Estimates for ideal, clean interfaces

Q: What does ML-estimated r2SCAN+rVV10 give for yttrium tantalate (001) [P2/c] on a calcium oxide (100) [Fm-3m] substrate?
A: The separation work is 1.02 J m-2.